compound & symmetry & theory & result \\
\hline
cubic NbFeRuSn & No. 216 & ML-DFT-r2SCAN & plasma frequency ω$_p$ 2.55 eV \\
monoclinic Nb$_3$PdHf & No. 12 & ML-DFT-r2SCAN & plasma frequency ω$_p$ 3.94 eV \\
tetragonal YSc$_2$Ag$_6$F$_{24}$ & No. 82 & ML-DFT-r2SCAN & plasma frequency ω$_p$ 0.54 eV \\
Fe2Rh3Pd & P4/mmm & ML-DFT-r2SCAN & plasma frequency ω$_p$ 5.33 eV \\
trigonal BaHfRuO$_6$ & No. 163 & ML-DFT-r2SCAN & plasma frequency ω$_p$ 0.81 eV \\
orthorhombic Mn$_3$N & No. 62 & ML-r2SCAN, from the Fermi surface & directionally averaged Drude plasma energy 1.82 eV \\
Ca2Ir2PtSn3 & P-4m2 & ML-DFT-r2SCAN & plasma frequency ω$_p$ 4.13 eV \\
monoclinic YAl$_8$CoCu$_2$ & No. 6 & ML-DFT-r2SCAN & plasma frequency ω$_p$ 3.99 eV \\
monoclinic Y$_{11}$In$_{10}$Ga$_{11}$Bi$_5$ & No. 12 & ML-DFT-r2SCAN & plasma frequency ω$_p$ 2.83 eV \\
tetragonal BaLaGa$_2$ & No. 123 & ML-DFT-r2SCAN & plasma frequency ω$_p$ 4.09 eV \\
tetragonal CuAu$_6$Zn$_2$ & No. 136 & ML-DFT-r2SCAN & plasma frequency ω$_p$ 7.27 eV \\
monoclinic Ta$_{11}$IrSi$_{24}$ & No. 5 & ML-DFT-r2SCAN & plasma frequency ω$_p$ 2.45 eV \\
Pd5Ga2Al & P63/mmc & ML-DFT-r2SCAN & plasma frequency ω$_p$ 4.89 eV \\
cubic Zr$_2$Co$_2$Si$_2$C & No. 216 & ML-DFT-r2SCAN & plasma frequency ω$_p$ 2.11 eV \\
HfCuAuZn & P3m1 & ML-DFT-r2SCAN & plasma frequency ω$_p$ 3.94 eV \\
orthorhombic Y$_3$NiSi$_3$ & No. 44 & ML-DFT-r2SCAN & plasma frequency ω$_p$ 2.56 eV \\
Sr3Ag3Au & C2/m & ML-DFT-r2SCAN & plasma frequency ω$_p$ 3.29 eV \\
tetragonal Cr$_2$ThPN & No. 123 & ML-DFT-r2SCAN & plasma frequency ω$_p$ 3.05 eV \\
monoclinic Zr$_6$Zn$_3$Sn$_6$Ru$_5$Pt & No. 12 & ML-DFT-r2SCAN & plasma frequency ω$_p$ 2.13 eV \\
tetragonal Ba$_7$Bi$_3$O$_2$ & No. 139 & ML-r2SCAN+rVV10 & plasma frequency ω$_p$ 1.85 eV \\
monoclinic BaScZn$_{11}$ & No. 12 & ML-DFT-r2SCAN & plasma frequency ω$_p$ 4.45 eV \\
tetragonal PtMg$_8$ & No. 139 & ML-DFT-r2SCAN & plasma frequency ω$_p$ 6.18 eV \\
tetragonal LiY$_2$TlO & No. 123 & ML-DFT-r2SCAN & plasma frequency ω$_p$ 1.32 eV \\
monoclinic MgTa$_2$GePt$_2$W$_2$ & No. 12 & ML-DFT-r2SCAN & plasma frequency ω$_p$ 3.10 eV \\
trigonal ordered TiTe$_{1.5}$Se$_{0.5}$ & No. 164 & ML-r2SCAN+rVV10 & plasma frequency ω$_p$ 1.98 eV \\
Hf6VRu5 & Immm & ML-DFT-r2SCAN & plasma frequency ω$_p$ 2.98 eV \\
TiCr3 & Cmcm & ML-DFT-r2SCAN & plasma frequency ω$_p$ 3.31 eV \\
orthorhombic Ta$_3$WNi$_4$B$_4$ & No. 25 & ML-DFT-r2SCAN & plasma frequency ω$_p$ 2.88 eV \\
tetragonal LaRhSi & No. 109 & ML-DFT-r2SCAN & plasma frequency ω$_p$ 2.55 eV \\
tetragonal MgPd$_5$Si & No. 123 & ML-DFT-r2SCAN & plasma frequency ω$_p$ 5.18 eV \\
monoclinic Pd$_8$Ga$_2$S & No. 12 & ML-DFT-r2SCAN & plasma frequency ω$_p$ 3.85 eV \\
monoclinic SrCu$_5$Al$_7$ & No. 6 & ML-DFT-r2SCAN & plasma frequency ω$_p$ 4.28 eV \\